Estimates, from a fitted model

For each compound: ML-estimated heat of formation [eV/atom]; ML-estimated Young modulus [GPa]
SmIO -3.0 56
LaMn2 -0.03 62
Ba2HoNbO6 -3.4 211
CrCO3 -1.9 187
ZnIn2O4 (space group Fd-3m) -1.9 171
LaBH6 (space group R-3m, no. 166) -0.39 69
TbYO3 -3.9 189
KBiTe2 -0.61 39.7
Cs6CdTe3B2H26 -0.30 14.2
ScI3 -1.4 23.5
DyOF -4.2 188
Sc5Te24 (space group I-43m, no. 217) -0.57 31.2
KLa4Ti4NO17 -3.3 160
Hf3O5 -3.6 241
Cr3InN -0.23 248
CdPd3 -0.29 124
Al5W -0.17 242
ErCl2 (space group Pnnm) -2.3 38.9
MnO3 -1.0 42.6
CeCuO2 -2.6 92
VNi (space group Pm-3m, no. 221) -0.12 195
RbNa2CeGa2S6 -1.5 44.1
NaCo4O6F -1.4 140
SrNb2F12 -3.4 40.9